Machine-learning estimates, not calculations

surrogate r²SCAN+rVV10 run on cubic ScPt₃(110)/cubic CoSi(110) interface finished: work of separation = 3.98 J/m2
surrogate r²SCAN+rVV10 run on body-centered cubic Nb(110)/cubic Yb(100) interface finished: work of separation = 2.19 J/m2
surrogate r²SCAN+rVV10 run on B2 TmTl(110)/CrB-type NiB(111) interface finished: work of separation = 2.83 J/m2
surrogate r²SCAN+rVV10 run on P6/mmm YSi2(11-20) on P63/mmc Zn(10-10) finished: work of separation = 1.27 J/m2
surrogate r²SCAN+rVV10 run on Fm-3m MnSe(100) on P-3m1 Er2O2Se(01-11) finished: work of separation = 1 J/m2
surrogate r²SCAN+rVV10 run on perovskite KTaO₃(110)/cubic InP(110) interface finished: work of separation = 1.08 J/m2
surrogate r²SCAN+rVV10 run on Cu3Au-type VIr₃(100)/monoclinic TiS₃(001) interface (remark: this method failed a lab check: work of separation) finished: work of separation = 2.66 J/m2
surrogate r²SCAN+rVV10 run on hexagonal NiSb(10-10)/L12 PaIr₃(111) interface finished: work of separation = 2.48 J/m2
surrogate r²SCAN+rVV10 run on α-Ti₃SiC₂(10-12)/cubic CdSe(100) interface (remark: this method failed a lab check: work of separation) finished: work of separation = 1.24 J/m2
surrogate r²SCAN+rVV10 run on I4/mmm NbGa3(001) on R-3m Sb(0001) finished: work of separation = 1.22 J/m2
surrogate r²SCAN+rVV10 run on Fd-3m YNi2(111) on R-3m Ti8C5(01-12) finished: work of separation = 2.71 J/m2
surrogate r²SCAN+rVV10 run on L12 ThRh₃(110)/trigonal HfTe₂(0001) interface finished: work of separation = 1.82 J/m2
surrogate r²SCAN+rVV10 run on bcc Cs(110)/trigonal Rb₂PtC₂(11-20) interface (remark: this method failed a lab check: work of separation) finished: work of separation = 0.35 J/m2
surrogate r²SCAN+rVV10 run on rock salt-structured SrO(110)–Cr(110) interface (remark: this method failed a lab check: a work of adhesion's change between two substrates) finished: work of separation = 1.8 J/m2
surrogate r²SCAN+rVV10 run on cubic CsPbCl₃(100)/B1 LiF(100) interface finished: work of separation = 0.22 J/m2
surrogate r²SCAN+rVV10 run on P21/c MoO2(010) on Fm-3m Co2MnSn(111) finished: work of separation = 2.49 J/m2
surrogate r²SCAN+rVV10 run on triclinic Mg₂V₂O₇(010)/trigonal SrMg₂N₂(10-11) interface finished: work of separation = 0.87 J/m2
surrogate r²SCAN+rVV10 run on trigonal BiPO₄(10-10)/zircon-type CaCrO₄(100) interface finished: work of separation = 0.92 J/m2
surrogate r²SCAN+rVV10 run on oP₁₀-CrB₄(101)/cubic BaMoO₃(110) interface finished: work of separation = 1.9 J/m2
surrogate r²SCAN+rVV10 run on tetragonal Ga₂AsP(112) [zincblende (110)]/cubic ZnAl₂O₄(110) interface finished: work of separation = 1.34 J/m2
surrogate r²SCAN+rVV10 run on full-Heusler Co₂FeAl(110)/marcasite-type NiSb₂(110) interface finished: work of separation = 2.89 J/m2
surrogate r²SCAN+rVV10 run on cubic TbHg(100)/rhombohedral Bi₄Se₃(0001) interface finished: work of separation = 3.16 J/m2
surrogate r²SCAN+rVV10 run on L12 PaIr₃(100)/hexagonal Hf(10-10) interface finished: work of separation = 5.69 J/m2
surrogate r²SCAN+rVV10 run on I41md NbP(001) on I4/mmm TiAl3(101) finished: work of separation = 3.76 J/m2
surrogate r²SCAN+rVV10 run on face-centered cubic Ac(111)/L12 ScRh₃(111) interface finished: work of separation = 3.21 J/m2
surrogate r²SCAN+rVV10 run on cubic Fe₄N(100)/NaCl-type PaN(100) interface finished: work of separation = 3.41 J/m2
surrogate r²SCAN+rVV10 run on hexagonal Nb₃Te₄(10-10)/cubic Cu₃NbS₄(100) interface (remark: this method failed a lab check: work of separation) finished: work of separation = 1.06 J/m2
surrogate r²SCAN+rVV10 run on SiO₂(100) (rutile type)–CuZn(110) interface (remark: this method failed a lab check: a work of adhesion's change between two substrates) finished: work of separation = 0.28 J/m2
surrogate r²SCAN+rVV10 run on cubic Lu₂Ti₂O₇(100)/scheelite HfGeO₄(001) interface finished: work of separation = 1.55 J/m2
surrogate r²SCAN+rVV10 run on lithium metasilicate-structured Li₂SiO₃(100)–Zr(0001) interface (remark: this method failed a lab check: a work of adhesion's change between two substrates) finished: work of separation = 1.05 J/m2
surrogate r²SCAN+rVV10 run on orthorhombic BaPd(010)/trigonal CaCd₂Sb₂(10-11) interface (remark: this method failed a lab check: work of separation) finished: work of separation = 0.96 J/m2
surrogate r²SCAN+rVV10 run on antifluorite-structured Na₂O(111)–Os(0001) interface (remark: this method failed a lab check: a work of adhesion's change between two substrates) finished: work of separation = 0.75 J/m2